Approximate values from a learned model for possibly hypothetical materials (not calculations).

ML-r²SCAN run on InGa2Sc [C2/m] finished: Debye temperature T_D = 302 K